Rough figures, taken from calculations and perturbed at random

A Si–C defect pair (Si_B–C_N) in h-BN (P63/mmc, hexagonal) was studied in approximate HSE06, where its binding energy (positive if they attract) (C_N(-1) + Si_B(+1) → C_N–Si_B(0)) equals 1.04 eV.
A vacancy of Si next to interstitial Li in diamond cubic Si (Fd-3m) was studied in approximate HSE06 (remark: the atom fills the vacancy; the host may rearrange around v_Si(-2)), where its binding energy (positive if they attract) (v_Si(-2) + Li_i(+1) → v_Si–Li_i(-1)) equals 1.39 eV.
A Hf–F defect pair (Hf_Zr–F_O) in monoclinic ZrO2 was studied in approximate HSE06, where its binding energy (positive if they attract) (F_O(0) + Hf_Zr(0) → F_O–Hf_Zr(0)) equals -0.09 eV.
Within approximate HSE06, a N–Mg defect pair (N_As–Mg_Ga) in GaAs is found to have a binding energy (positive if they attract) (between neutral defects) of 0.94 eV.
A vacancy of Mo next to a vacancy of S in 2H-MoS2 (P63/mmc) was studied in approximate HSE06, where its binding energy (positive if they attract) (v_Mo(0) + v_S(0) → v_Mo–v_S(0)) equals 2.08 eV.
A vacancy–P defect pair (V_Si–P_C) in 4H-SiC was studied in approximate HSE06 (remark: P_C–v_Si can rearrange into a lower defect; v_Si(-4) may not be converged; v_Si can rearrange into a lower defect), where its binding energy (positive if they attract) (Fermi level at the conduction band's bottom) equals 4.16 eV.
A N–La defect pair (N_O–La_Hf) in polar orthorhombic HfO2 (Pca21, orthorhombic) was studied in approximate HSE06, where its binding energy (positive if they attract) (La_Hf(-1) + N_O(+3) → La_Hf–N_O(+2)) equals 0.93 eV.
A N–C defect pair (N_O–C_O) in alpha-Al2O3 was studied in approximate HSE06, where its binding energy (positive if they attract) (C_O(-1) + N_O(-1) → C_O–N_O(-2)) equals -0.3 eV.